# ML estimates for materials that may not exist (not simulated directly)

Calculations on Ag3Cr3TiS8 (space group Cm) with ML-r²SCAN yield an electron band mass of 2.10 m0.
With ML-HSE06, we obtain for Zr on Sc's site in Au3ScO6 (space group P-1) (remark: further charges may be stable) a charge-state transition level (+1/0) referenced to the VBM of 1.91 eV.
With ML-r²SCAN, we obtain for MgHg3S4 (space group I-42m) a r2SCAN high-frequency relative permittivity of 7.17.
With ML-HSE06, we obtain for a (041) slab of hafnium triselenide (HfSe3) (space group Cmcm) (from the bulk band edges) an ionization potential of 5.57 eV.
Calculations on an isolated Mn impurity in elemental tantalum (Ta) (space group Im-3m) with ML-r²SCAN yield a solution energy referenced to the solute's elemental chemical potential of 0.27 eV.
With ML-HSE06, on the structure from r2SCAN+U, we obtain for MnInPO4 (space group R-3m) an ε_inf of 3.52.
With ML-r²SCAN, we obtain for Ba2IrS (space group P21/m) a room-temperature resistivity of 89 μΩ cm.
Calculations on amorphous Si37Sc36Mo27 oxide with ML-r2SCAN with HSE06's shift (remark: a learned potential made the glass; this method failed a lab check) yield an estimated Eg (Tauc) of 4.29 eV.
Calculations on barium bromide fluoride (BaBrF) (space group P4/nmm) with ML-r²SCAN yield a hole eff. mass of 2.50 m0.
Calculations on CeO2(111) with a CsF(100) overlayer with ML-r2SCAN+rVV10 with HSE06 band edges yield a VBO (CsF relative to CeO2) of -1.23 eV.
With ML-r²SCAN, we obtain for Zn on Cd2SeTe(110) a specific interfacial energy of 0.46 J m-2.
With ML-r2SCAN+rVV10 with HSE06 band edges, we obtain for TbNiSb(110) with a CaI2(0001) overlayer, coincidence cell 3 (remark: 4f levels left out) a VBO (CaI2 relative to TbNiSb) of -3.51 eV.